Neither calculated nor measured, every value below is a machine-learned model's estimate of what the named method would find. Some random noise has been added.

Our estimated r2SCAN+rVV10 estimate of the work of separation for the Pt(111)/rock salt-type VN(001) interface after the addition of a sheet density of 7.6e14 O atoms per cm² (remark: this method has passed no lab check, and failed one on pairs that react) is 0.7 J/m2.
Note that the estimated r2SCAN+rVV10 work of separation (relaxed separated slabs minus the joined interface, per unit area, with the impurity on its preferred side) for Cr(110) deposited over Zr impurities at 7.4e14 cm⁻² on Ta-ended tungsten carbide-type TaN(0001) (remark: this method has passed no lab check, and failed one on pairs that react) is about 2.8 J/m2.
In this work, the interfacial work of separation (both surfaces relaxed, impurity retained by the one that binds it more strongly) for V(110) bonded to NaF(001) (rock salt structure) with an amount of F equivalent to 0.10 ML in between (remark: not checked against measurements) at the estimated r2SCAN level is 0.2 J/m².
The predicted relaxed adhesion energy (work per area to split the interface, minimized over which surface keeps the impurity) for the W(110)/B-ended aluminium diboride-type ScB2(11-21) interface with 1.2e15 N atoms per square centimetre (remark: not checked against measurements), using estimated r2SCAN, is 3.1 J/m².
The predicted relaxed interfacial work of separation for Sr(111) bonded to TiAl-ended Ti3AlC(001) (antiperovskite structure) with H at 6.5 atoms per nm² in between (remark: this method has passed no lab check, and failed one on pairs that react), using estimated r2SCAN+rVV10, is 1.5 J/m².
Evaluating the relaxed separation work for Bi(0001) on Sc2O3(110) (bixbyite structure) with C at an areal density of 2.9 nm^-2 where the two meet (remark: this method failed a lab check: a work of adhesion's change between two substrates) with estimated r2SCAN+rVV10 gives 0.3 J/m².
The estimated r2SCAN data give the work of adhesion (energy per area to part the interface into relaxed surfaces, leaving the impurity where the energy is lower) for Cr(110) on wurtzite-type ZnO(10-10) with an amount of Mg equivalent to 0.50 ML where the two meet (remark: not checked against measurements) as about 2.0 J/m2.
Going by estimated r2SCAN, the interfacial work of separation for bixbyite-type In2O3(110) covered first with 8.3e14 Zr atoms per square centimetre and then with Ni(001) (remark: not checked against measurements) should be 2.67 J/m².
Using estimated r2SCAN+rVV10, we find that the separation energy per unit area (after relaxation, impurity kept on the side that minimizes the energy) for the K(110)-on-LaAlO3(11-20) (rhombohedral perovskite structure) interface carrying a sheet density of 8.2e14 Cl atoms per cm² (remark: this method failed a lab check: a work of adhesion's change between two substrates) is 0.48 J/m2.
For the film-substrate work of separation (including relaxation, with the impurity remaining on the surface where it is more stable) of Sn(100) in contact with fluorite-type CoSi2(111) across an interface containing B at 1/3 monolayer coverage (remark: not checked against measurements), estimated r2SCAN yields 1.6 J/m2.
For a layer of Sb(0001) on a substrate of MnP-type NiSi(111) with a sheet density of 8.8e14 H atoms per cm² sandwiched between them (remark: not checked against measurements), we find the estimated r2SCAN relaxed separation work to be 0.38 J/m².
For an interface holding 1.2e15 Al atoms per square centimetre between Na(110) and N-ended tungsten carbide-type TaN(0001) (remark: not checked against measurements), we find the estimated r2SCAN relaxed film-substrate work of separation to be 1.28 J/m².
Density functional theory with estimated r2SCAN puts the relaxed separation work for the W(110)/HfO2(-111) (baddeleyite structure) junction incorporating C at an areal density of 13.7 nm^-2 (remark: not checked against measurements) at 0.13 J/m².
The estimated r2SCAN+rVV10 functional places the relaxed work of separation (impurity left on the energetically preferred surface) for the Nb(110)/rock salt-type MgO(001) interface with 2.8 atoms of F per square nanometre (remark: this method failed a lab check: a work of adhesion's change between two substrates) at 0.6 J/m².
For Pd(001) bonded to wurtzite-type ZnO(10-10) with N at 0.91 monolayer coverage in between (remark: not checked against measurements), estimated r2SCAN gives the relaxed work of separation (cost per unit area of detaching the film, with the impurity on the more favourable face) as 0.0 J/m2.
The table lists the estimated r2SCAN film-substrate work of separation (including relaxation, with the impurity remaining on the surface where it is more stable) for a film of W(110) on FeSi-type RhSi(001) with 3.4e14 N atoms per square centimetre at the interface (remark: not checked against measurements) as about 2.6 J/m2.
The estimated r2SCAN+rVV10 data give the relaxed work of separation (impurity left on the energetically preferred surface) for the Ni(001)/Mg-ended KMgF3(001) (cubic perovskite structure) interface with B impurities at 1.1e15 cm⁻² (remark: this method failed a lab check: a work of adhesion's change between two substrates) as 0.7 J/m².
